| compound | space group | system | theory | result |
|---|---|---|---|---|
| Mn6RuSn | Fm-3m | neutral Mn vacancy, Mn-rich | ML-DFT-r2SCAN | formation energy 1.03 eV |
| C₁₄H₁₂N₂O₆ | No. 14 | - | ML-DFT-HSE06 | predicted band gap 3.42 eV |
| AuTe₂Cl | No. 63 | - | ML-r2SCAN+rVV10 | predicted band gap 0.00 eV |
| K₃VO₃S | No. 161 | at 300 kelvin | ML-DFT-r2SCAN | isotopically pure lattice thermal conductivity 0.70 W/(m K) |